Machine-learning estimates, not calculations

4H-SiC, +2 state of Sr_Si–V_Si pair
functional: surrogate r2SCAN
migration barrier: 5.02 eV

bixbyite In2O3 (space group Ia-3), beryllium substituting for indium paired with substitutional germanium on the indium sublattice
functional: ML-HSE06
stabilization energy of the pair in Be_In(0) + Ge_In(+1) → Be_In–Ge_In(+1): 0.25 eV

silicon, 1NN complex of Cl at an interstitial site with Na at an interstitial site
functional: estimated HSE06
binding energy for all-neutral constituents: 0.6 eV

HfZrO4 (space group Pc), Re occupying one Zr site as a nearest neighbour of La on the Zr sublattice, an ordered alloy
functional: surrogate HSE06
remark: shallow levels aren't counted
(+2/+1) level measured from the valence band maximum: 2.62 eV

InGaZnO4 (space group P2/m), Sn_Ga substitutional defect paired with Ca occupying one Ga site at nearest-neighbour distance, an ordered alloy
functional: estimated HSE06
defect-pair binding energy for Ca_Ga(0) + Sn_Ga(+1) → Ca_Ga–Sn_Ga(+1): 0.14 eV

monoclinic ZrO2, Al-on-Zr substitution with one Sn atom in place of a host Zr atom as its nearest neighbour
functional: ML-HSE06
remark: shallow levels aren't counted
transition level above valence band (0/-1): 0.93 eV

monoclinic HfO2 (space group P2_1/c, No. 14), vanadium in an interstitial position paired with phosphorus substituting for oxygen
functional: ML-predicted HSE06
binding energy (positive if they attract) (P_O(+3) + vanadium_i(+3) → P_O–vanadium_i(+6)): -0.93 eV

rhombohedral LaAlO3, complex of one W atom in place of a host Al atom and Ca on the La sublattice at nearest-neighbour separation
functional: ML-estimated HSE06
binding energy (positive if they attract) (between neutral defects): 4.5 eV

cubic BN, single Mn atom replacing B with the C-on-N substitution as its nearest neighbour
functional: ML-estimated HSE06
binding energy at E_F = the valence band's top: 1.38 eV

wurtzite GaN (space group P63mc), interstitial Be beside S on the N site
functional: ML-predicted HSE06
remark: shallow levels aren't counted
location of ε(+3/+1) above the valence band edge: 2.82 eV

β-Si3N4, Si atom occupying a N site paired with a Fe atom at an interstitial site
functional: estimated HSE06
stabilization energy of the pair in Si_N(-1) + Fe_i(-1) → Si_N–Fe_i(-2): 0.82 eV

alpha-quartz SiO2 (space group P3221), nearest-neighbour configuration of the K interstitial and a single O interstitial
functional: ML-predicted HSE06
remark: shallow levels aren't counted
ε(+1/0) measured down from the conduction band edge: 5 eV

zinc-blende GaAs, La_Ga substitutional defect and the Mn-on-Ga substitution on neighbouring sites
functional: ML-predicted HSE06
remark: shallow levels aren't counted
transition level above valence band (0/-1): 0.45 eV

β-Ga2O3, one Ba atom in place of a host Ga atom immediately neighbouring C on the O sublattice
functional: estimated HSE06
remark: shallow levels aren't counted
position of the 0/-1 level above the VBM: 3.56 eV

BeO, Ta_i in charge state 0, wurtzite
functional: ML-predicted r2SCAN
migration energy: 1.72 eV

ZnTe, interstitial Mg in charge state +2, zinc-blende
functional: ML-predicted r2SCAN
rate-limiting migration barrier: 0.78 eV

rutile GeO2, C_Ge-Fe_i complex
functional: surrogate HSE06
binding energy of the pair in charge state +2: 1.65 eV

sinoite (Si2N2O), manganese on the silicon site next to interstitial fluorine
functional: ML-estimated HSE06
binding energy for Mn_Si(-2) + F_i(-3) → Mn_Si–F_i(-5): -1.46 eV

GaP (space group F-43m), diffusing As interstitials in charge state +1, zinc-blende
functional: surrogate r2SCAN
kinetic barrier to long-range diffusion: 0.61 eV

sapphire (Al2O3), Hf at a site normally held by Al with Cu on the Al sublattice as its nearest neighbour
functional: ML-predicted HSE06
remark: shallow levels aren't counted
transition level above valence band (0/-1): 3.31 eV

bulk 2H-MoS2, first-neighbour pair formed by a single B atom replacing Mo and a single W atom replacing Mo
functional: ML-HSE06
binding energy (positive if they attract) (B_Mo(-3) + W_Mo(0) → B_Mo–W_Mo(-3)): -0.17 eV

wurtzite AlN, complex of the Re_Al substitutional defect and interstitial Li at nearest-neighbour separation
functional: estimated HSE06
binding energy associated with Re_Al(+1) + Li_i(+1) → Re_Al–Li_i(+2): -0.37 eV

rutile SnO2, Li_Sn-Na_i pair
functional: ML-estimated HSE06
binding energy of the complex formed via Li_Sn(-2) + Na_i(+1) → Li_Sn–Na_i(-1): 1.74 eV

bixbyite Y2O3, B_Y-La_Y pair
functional: ML-predicted HSE06
complex binding energy for total charge 0: 0.37 eV